Estimates, from a fitted model

Columns: ML-estimated thermal conductivity [W/(m K)]; ML-estimated polycrystalline Young's modulus [GPa]
Be3CrSi3As6P: 6.2 126
IrN3Sr3: 2.44 92
Ge3N9Sc5: 10.3 251
Cs0.95N0.05BiO2: 0.82 31.0
ordered Cs1.5Rb0.5Se: 0.67 15.1
Zr1.12Ir0.686Co0.294Sb0.9: 6.8 188
Sr2GdPd3O6: 3.34 134
Ca3ScP3O12: 2.60 127
Nb4SnTe4: 1.27 77
KAlSe2: 1.59 26.3
Y2NiO4 [Fd-3m]: 3.70 177
Ca4ErB3S10: 1.38 61
Fe0.7Bi4.3S7: 0.87 52
Ni10CeAu6 [Pnma]: 20.8 158
SbS2: 2.02 42.5
Zn2Bi2O5: 1.80 87
Hf3Ni3P4: 6.2 236
Gd2.92Fe5Pb0.08O12: 4.19 180
Zn3N0.73P1.27: 3.59 122
CCl3.9Br0.1: 1.36 10.3
Zn0.84Mg0.16Se: 4.42 69
SrRhSb: 12.0 80
NaGd(MoO4)2: 2.67 78
Lu2Ga3Ni: 17.6 141
YRu2: 13.8 120
Gd2Si2S7: 1.26 61
CrLiSe2: 1.75 79
NbIn3O7: 2.08 186
Ag9BiTe6 [I4/mcm]: 0.228 36.3
Ga5NaS8: 1.97 51
CeBiRu: 1.89 96
SnPbSe2: 0.95 63